Estimated by a model fitted to DFT

MgCu$_{2}$ (111) [Fd-3m] on a KPrS$_{2}$ (0001) [R-3m] substrate by surrogate r2SCAN+rVV10 (remark: this method failed a lab check: work of separation) => separation work 0.47 J/m2
I4/mcm Hf2Si(211) on P-3m1 CaZn2P2(0001) by surrogate r2SCAN+rVV10 (remark: this method failed a lab check: work of separation) => separation work 1.94 J/m2